To the reader: each result here is what a machine-learned model estimates the named functional would give, not a calculation or measurement. Some random noise has been added.

Density functional theory with ML-predicted r2SCAN puts the interface segregation energy for one P atom in place of a host Si atom in the interfacial region of Ca/SiGe(110) (remark: an idealized interface) at -1.0 eV.
Note on P on the Sn sublattice and a single Nb interstitial on neighbouring sites in SnO (P4/nmm): pair binding energy (energy of the isolated neutral defects minus that of the neutral pair) with ML-predicted HSE06 is about 0.9 eV.
If ML-predicted HSE06 is used for the Ag_Si substitutional defect paired with interstitial S at nearest-neighbour distance in silicon, the resulting neutral binding energy (referenced to the two isolated neutral defects, positive if pairing is favoured) is 1.59 eV.
The ML-predicted HSE06 number for the binding energy (neutral pair relative to its separate neutral parts, positive if bound) of Si2N2O with a single Mn atom replacing N sitting right next to Sn substituting for Si is 1.2 eV.
For the Ir(111)/baddeleyite-type ZrO2(-111) junction incorporating a sheet density of 9.0e14 H atoms per cm² (remark: not checked against measurements), the film-substrate work of separation (including relaxation, with the impurity remaining on the surface where it is more stable) at the ML-predicted r2SCAN level of theory is about 0.39 J/m2.
The dopant segregation energy for one Bi atom in place of a host Si atom located at the Si(111)/HfN boundary (remark: an idealized interface), according to ML-predicted r2SCAN, is about -1.7 eV.
